Learned estimates of DFT results for materials that may not exist (not calculations)

[ML-r2SCAN with HSE06's shift] amorphous Hf76Sr24 oxynitride with 40% N (remark: a learned potential made the glass; this method failed a lab check): predicted Tauc-plot optical bandgap = 3.44 eV